Estimated by a model fitted to DFT

We ran ML-predicted r2SCAN+rVV10 on cubic Mo(111) on top of cubic Th(111) and found that its work of separation (WoS) is 3.49 J m-2.

We ran ML-predicted r2SCAN+rVV10 on R-3m Ba3Nb2O8(01-12) on I4/mmm SnF4(001) and found that its work of separation (WoS) is 0.38 J m-2.

We ran ML-predicted r2SCAN+rVV10 on orthorhombic PtF$_{4}$(010) on top of rhombohedral La$_{4}$Ti$_{3}$O$_{12}$(01$\bar{1}$2) and found that its work of separation (WoS) is 1.59 J m-2.

We ran ML-predicted r2SCAN+rVV10 on rhombohedral KLaS$_{2}$(0001) on top of tetragonal BaSe$_{3}$(001) and found that its work of separation (WoS) is 0.28 J m-2.

When cubic Fe(110) on top of orthorhombic ZrSi$_{2}$(010) is calculated with ML-predicted r2SCAN+rVV10, the work of separation (WoS) is 4.68 J m-2.

We ran ML-predicted r2SCAN+rVV10 on Al(111) on RuB2(210) (ruthenium diboride structure) (remark: this method has passed no lab check, and failed one on pairs that react) and found that its interfacial cleavage energy is 2.74 J m-2.

When rhombohedral RbDyS$_{2}$(10$\bar{1}$4) on top of tetragonal ZnSnSb$_{2}$(110) is calculated with ML-predicted r2SCAN+rVV10, the work of separation (WoS) is 0.58 J m-2.

When monoclinic TiO(20$\bar{1}$) on top of cubic AuZn(100) is calculated with ML-predicted r2SCAN+rVV10, the work of separation (WoS) is 2.42 J m-2.

When cubic Mo$_{3}$Ge(111) on top of tetragonal MoSi$_{2}$(110) is calculated with ML-predicted r2SCAN+rVV10, the work of separation (WoS) is 4.09 J m-2.

When orthorhombic V$_{3}$B$_{4}$(001) on top of tetragonal TaRu(101) is calculated with ML-predicted r2SCAN+rVV10, the work of separation (WoS) is 5.19 J m-2.

We ran ML-predicted r2SCAN+rVV10 on cubic MgCu$_{2}$(111) on top of hexagonal La(0001) and found that its work of separation (WoS) is 2.58 J m-2.

When R-3 In6WO12(0001) on P-3m1 BaMg2Sb2(0001) is calculated with ML-predicted r2SCAN+rVV10, the work of separation (WoS) is 1 J m-2.

We ran ML-predicted r2SCAN+rVV10 on orthorhombic WTe$_{2}$(001) on top of tetragonal CuAu(110) and found that its work of separation (WoS) is 0.92 J m-2.

We ran ML-predicted r2SCAN+rVV10 on orthorhombic Pt$_{2}$Ge$_{3}$(201) on top of cubic LaSn$_{3}$(100) and found that its work of separation (WoS) is 1.95 J m-2.

We ran ML-predicted r2SCAN+rVV10 on tetragonal Mo$_{2}$N(001) on top of cubic ZrRu(110) and found that its work of separation (WoS) is 3.69 J m-2.

We ran ML-predicted r2SCAN+rVV10 on tetragonal Cu$_{2}$ZnSnS$_{4}$(001) on top of orthorhombic La$_{3}$TaO$_{7}$(100) and found that its work of separation (WoS) is 1.81 J m-2.

We ran ML-predicted r2SCAN+rVV10 on rhombohedral TlSbTe$_{2}$(10$\bar{1}$4) on top of hexagonal BaAgP(10$\bar{1}$0) and found that its work of separation (WoS) is 0.89 J m-2.

When monoclinic CoGe(001) on top of hexagonal GaN(11$\bar{2}$0) is calculated with ML-predicted r2SCAN+rVV10 (remark: this method failed a lab check: work of separation), the work of separation (WoS) is 2.29 J m-2.

We ran ML-predicted r2SCAN+rVV10 on C2/m Sc2Si2O7(010) on P-3m1 HfS2(0001) and found that its work of separation (WoS) is 0.39 J m-2.

We ran ML-predicted r2SCAN+rVV10 on Pm-3m TmAu(100) on Fm-3m Co(111) and found that its work of separation (WoS) is 3.51 J m-2.

When the interface between Pd(001) and N-terminated Ti$_{3}$AlN(111) is calculated with ML-predicted r2SCAN+rVV10 (remark: this method has passed no lab check, and failed one on pairs that react), the interfacial cleavage energy is 3.96 J m-2.

When rhombohedral Bi(0001) on top of cubic Mo(110) is calculated with ML-predicted r2SCAN+rVV10, the work of separation (WoS) is 1.52 J m-2.

We ran ML-predicted r2SCAN+rVV10 on cubic Mo$_{3}$Si(100) on top of tetragonal ZnP$_{2}$(001) (remark: this method failed a lab check: work of separation) and found that its work of separation (WoS) is 2.84 J m-2.

When hexagonal Tc(10$\bar{1}$1) on top of tetragonal Tb$_{2}$O$_{2}$Te(103) is calculated with ML-predicted r2SCAN+rVV10 (remark: this method failed a lab check: work of separation), the work of separation (WoS) is 1.92 J m-2.

We ran ML-predicted r2SCAN+rVV10 on cubic LaRh$_{2}$(111) on top of cubic SiC$_{2}$N$_{4}$(111) (remark: this method failed a lab check: work of separation) and found that its work of separation (WoS) is 1.75 J m-2.

We ran ML-predicted r2SCAN+rVV10 on R-3m RbHoSe2(0001) on R-3m GaGeTe(0001) and found that its work of separation (WoS) is 0.23 J m-2.

When orthorhombic Ca$_{3}$GeO(121) on top of trigonal MgBr$_{2}$(0001) is calculated with ML-predicted r2SCAN+rVV10, the work of separation (WoS) is 0.4 J m-2.

We ran ML-predicted r2SCAN+rVV10 on tetragonal ZnSnAs$_{2}$(100) on top of tetragonal ZnSnP$_{2}$(100) and found that its work of separation (WoS) is 1.71 J m-2.

We ran ML-predicted r2SCAN+rVV10 on cubic Au(111) on top of tetragonal SrS$_{2}$(100) (remark: this method failed a lab check: work of separation) and found that its work of separation (WoS) is 1.09 J m-2.

We ran ML-predicted r2SCAN+rVV10 on cubic Cr(110) on top of tetragonal GeO$_{2}$(110) (remark: this method failed a lab check: work of separation) and found that its work of separation (WoS) is 2.54 J m-2.

We ran ML-predicted r2SCAN+rVV10 on hexagonal Nb$_{2}$AlC(0001) on top of hexagonal Ni$_{3}$N(0001) and found that its work of separation (WoS) is 5.64 J m-2.

We ran ML-predicted r2SCAN+rVV10 on monoclinic Nb$_{2}$Se(001) on top of orthorhombic Y$_{3}$GaO$_{6}$(110) (remark: this method failed a lab check: work of separation) and found that its work of separation (WoS) is 1.13 J m-2.